Estimates from a network trained on simulations (not simulated directly)

ML-r2SCAN+D3 gives amorphous Sb10Te90 (remark: a learned potential made the glass) a formation energy of 0.08 eV/atom.

ML-r2SCAN+D3 gives amorphous Se-Ga-Ge-Te (28 at.% Ga, 26 at.% Ge and 16 at.% Te, balance Se) (remark: a learned potential made the glass) a formation energy of -0.27 eV/atom.

ML-r2SCAN+D3 predicts that amorphous Se-Sb-Si-Te (18 at.% Sb, 10 at.% Si and 8 at.% Te, balance Se) (remark: a learned potential made the glass) has a formation energy of -0.17 eV/atom.

ML-DFT-r2SCAN gives amorphous La62Si22Ti16 oxide (remark: a learned potential made the glass) a formation energy of -3.46 eV/atom.

ML-DFT-r2SCAN predicts that amorphous Al60La34Si6 oxide (remark: a learned potential made the glass) has a formation energy of -3.34 eV/atom.

ML-DFT-r2SCAN predicts that amorphous SiYLaON (17.3 at.% Si, 16.9 at.% Y, 5.1 at.% La, 47.4 at.% O and 13.4 at.% N) (remark: a learned potential made the glass) has a formation energy of -2.99 eV/atom.

ML-DFT-r2SCAN predicts that amorphous SiYTaON (17.3 at.% Si, 12.8 at.% Y, 7.5 at.% Ta, 41.8 at.% O and 20.6 at.% N) (remark: a learned potential made the glass) has a formation energy of -2.56 eV/atom.

ML-DFT-r2SCAN gives amorphous SiLaTiON (18.9 at.% Si, 16.7 at.% La, 2.3 at.% Ti, 51.6 at.% O and 10.6 at.% N) (remark: a learned potential made the glass) a formation energy of -2.99 eV/atom.

ML-r2SCAN+D3 predicts that amorphous Ge-S-Se (39 at.% S and 9 at.% Se, balance Ge) (remark: a learned potential made the glass) has a formation energy of -0.12 eV/atom.

ML-DFT-r2SCAN gives amorphous As51Ta30Al19 oxynitride with 17% N (remark: a learned potential made the glass) a formation energy of -2.19 eV/atom.

ML-DFT-r2SCAN gives amorphous Si-Ti-O (cation ratio Si:Ti = 70:30) (remark: a learned potential made the glass) a formation energy of -2.94 eV/atom.

ML-r2SCAN+D3 predicts that amorphous S-Ge-Te (27 at.% Ge and 12 at.% Te, balance S) (remark: a learned potential made the glass) has a formation energy of -0.19 eV/atom.

ML-DFT-r2SCAN predicts that amorphous silicon aluminum lanthanum oxide (Al/(Si+Al+La) = 0.31, La/(Si+Al+La) = 0.13) (remark: a learned potential made the glass) has a formation energy of -3.09 eV/atom.

ML-r2SCAN+D3 gives amorphous S-Se-As (34 at.% Se and 18 at.% As, balance S) (remark: a learned potential made the glass) a formation energy of 0.05 eV/atom.

ML-r2SCAN+D3 predicts that amorphous Se-As (22 at.% As, balance Se) (remark: a learned potential made the glass) has a formation energy of 0.04 eV/atom.

ML-DFT-r2SCAN gives amorphous SiTaSrTiON (26.1 at.% Si, 4 at.% Ta, 3.3 at.% Sr, 2.9 at.% Ti, 49.1 at.% O and 14.7 at.% N) (remark: a learned potential made the glass) a formation energy of -2.48 eV/atom.